formula, symmetry, method, threshold energy for direct absorption of 10 per micrometer [eV]
KLuMo2O8, P-3m1, ML-r²SCAN shifted to the HSE06 gap, 5.69
Na2ZrSeS2, Cmcm, ML-r²SCAN+rVV10 shifted to the HSE06 gap, 2.92
B6CuK2O16P2, R3m, ML-r²SCAN+U shifted to the HSE06 gap, 6.25
F7FeGe, P2_1/m, ML-r²SCAN+U shifted to the HSE06 gap, 5.72
Bi2Br6CaCsI3, P1, ML-r²SCAN+rVV10 shifted to the HSE06 gap, 3.51
PrP5 (praseodymium pentaphosphide), P2_1/m, ML-r²SCAN shifted to the HSE06 gap, 2.09
SrC4O4 (strontium squarate), I4/mcm, ML-r²SCAN shifted to the HSE06 gap, 4.59
Bi12MgO38Sn6V3, Cm, ML-r²SCAN+U shifted to the HSE06 gap, 4.15
BeGa2H8, I-4, ML-r²SCAN+rVV10 shifted to the HSE06 gap, 6.37
Br6F10K6Sn5, C2/m, ML-r²SCAN+rVV10 shifted to the HSE06 gap, 3.55
Cs2P2SrZn, Ibam, ML-r²SCAN shifted to the HSE06 gap, 2.60
ordered Ba0.5Ca0.5NaP, P-3m1, ML-r²SCAN+rVV10 shifted to the HSE06 gap, 2.35
Ba2MgBr6, C2/m, ML-r²SCAN shifted to the HSE06 gap + SOC, 5.78
BaGd2Ge3O10, P2_1/m, ML-r²SCAN shifted to the HSE06 gap, 6.53
Li6MnO4, Pnma, ML-r²SCAN+U shifted to the HSE06 gap, 5.55
ordered Ba2HfAg2Se2.5S2.5, C2/m, ML-r²SCAN shifted to the HSE06 gap, 2.85
C15H15NO8, P-1, ML-r²SCAN shifted to the HSE06 gap, 3.64
Br8CsFrTl2, I-4, ML-r²SCAN+rVV10 shifted to the HSE06 gap, 3.33
NaCaUBr6, P-31c, ML-r²SCAN+U+rVV10 shifted to the HSE06 gap, 3.83
H2ILaS2, P2_1/m, ML-r²SCAN+rVV10 shifted to the HSE06 gap, 4.21
C2H5Cl3O, P1, ML-r²SCAN+rVV10 shifted to the HSE06 gap, 6.80
La2Sn2O5Se2, C2/m, ML-r²SCAN shifted to the HSE06 gap, 3.39
FrRb2Cu3, P4/mmm, ML-r²SCAN shifted to the HSE06 gap + SOC, 2.05
CeFr2I6Na, Fm-3m, ML-r²SCAN+U shifted to the HSE06 gap, 5.69